# A fitted model's guesses

Compound & Symmetry & Functional & Predicted minimum vertical gap between the valence and conduction bands [eV] \\
\hline
RuThP8 & P2_1 & ML-HSE06 & 1.45 \\
WPb2CaO6 & Pa-3 & ML-r²SCAN & 3.15 \\